Compound & Symmetry & Method & Remark & Estimated bandgap energy [eV] \\
\hline
Tl4InBi3F14 & Cm & ML-HSE & - & 4.00 \\
TlGeTe2 & Pmn21 & ML-HSE & - & 0.00 \\
Cs2CuGaCl6 & I4/mmm & ML-HSEsol & - & 1.88 \\
La2Mo2N5 & P4/mmm, no. 123 & ML-HSE & - & 0.00 \\
LiAgAl2Se4 & I-4, no. 82 & ML-DD-r2SCANH with spin-orbit coupling & - & 3.73 \\
CdZnTlSbTe2 & Cc, no. 9 & ML-DD-r2SCANH with spin-orbit coupling & - & 0.99 \\
CaMgCd4SbCl9 & I-4, no. 82 & ML-HSE & - & 2.73 \\
Cs4K2Hf3As3P3 & P3m1, no. 156 & ML-HSE & - & 0.66 \\
Sc10Ru2Sn5 & Cm, no. 8 & ML-HSE & - & 0.00 \\
SmCrHgWS4O4 & Cc, no. 9 & an ML model of an optimally tuned hybrid with spin-orbit coupling & 4f levels left out & 2.54 \\
Au6S(SeS3)2 & R-3m & ML-DD-r2SCANH with spin-orbit coupling & - & 1.37 \\
Ba2YGeAg2Sn3 & Amm2, no. 38 & ML-HSE & - & 0.00 \\
Sc2Si2S7 & P21/c, no. 14 & ML-HSE & - & 2.85 \\
VGeP & Pmc21, no. 26 & ML-HSE & - & 0.00 \\
Cs3LiGe2Si2 & Pnma, no. 62 & ML-HSE & - & 1.93 \\
KMg4Bi3 & P4/mmm, no. 123 & ML-HSE & - & 0.82 \\